Surrogate-model predictions

Vacancy-mediated Se diffusion on the Te sublattice in ZnTe (q=0) was studied in ML-estimated DFT-r2SCAN, where its migration barrier equals 1.98 eV.

The La–S complex (La_Zr–S_O) in HfZrO4 in Pc (an ordered alloy) was studied in ML-estimated DFT-HSE06, where its complex binding energy for neutral defects (positive means attraction) equals 1.36 eV.